Neural-network predictions for possibly hypothetical materials:

ML-r²SCAN run on Cd12Ge5SiO24 (P1), (10-1) surface finished: specific surface energy = 0.87 J/m²
ML-r²SCAN run on Sb3Cu2In (10-12) surface (P-3m1) finished: specific surface energy = 0.39 J/m²
ML-r²SCAN run on YAl3 (100) surface (Pnma) finished: specific surface energy = 1.28 J/m²
ML-r2SCAN+rVV10 run on MoNS (0001) surface (R-3m) finished: specific surface energy = 0.18 J/m²